Values estimated by a neural network

CsNaAsPO6 (P1, triclinic) was studied in ML-DFT-r2SCAN, where its K0 equals 25.6 GPa.

PuCaPO (P-1, triclinic) was studied in ML-DFT-HSE06, where its estimated bandgap energy equals 0.75 eV.

Within ML-r2SCAN+rVV10, bilayer AcBr2 (remark: this method failed a lab check) is found to have a separation work of 0.206 J m⁻².

Within ML-DFT-r2SCAN, a neutral Ge-site vacancy (VGe) in ReGe (P213, cubic) (germanium chemical potential at its upper limit) is found to have a defect formation enthalpy ΔHf of 1.79 eV.

LaIrBN (P4/nmm, tetragonal) was studied in ML-DFT-r2SCAN, where its estimated bandgap energy equals 0.00 eV.

Within ML-r2SCAN with HSE06 band edges, K on Ba's site in Ba2InSbO6 (Fm-3m) (remark: further charges may be stable) is found to have a donor level (0/1+) above Ev of 0.19 eV.

CsRbGeO3 (111) (C2/m, monoclinic) was studied in ML-DFT-r2SCAN, where its surface energy σ equals 0.29 J m⁻².

Within ML-DFT-r2SCAN, the (011) surface of TiMo5W5B2 (Amm2) is found to have a surface energy σ of 3.45 J m⁻².

Within ML-DFT-r2SCAN, Sr3SO6 (P-1, triclinic) is found to have a K0 of 94 GPa.

glassy zirconium titanium oxynitride (Ti/(Zr+Ti) = 0.26, N/(N+O) = 0.4) was studied in ML-r2SCAN+rVV10 (remark: a learned potential made the glass), where its per-atom formation energy equals -2.77 eV/atom.

a film of Fe(110) on Ta-ended CuAl2-type Ta2B(001) was studied in ML-r2SCAN+rVV10 (remark: this method failed a lab check), where its work of interfacial separation per unit area equals 4.98 J m⁻².

the InAlP2(001)/TiN interface was studied in ML-DFT-r2SCAN, where its interfacial energy equals 1.54 J m⁻².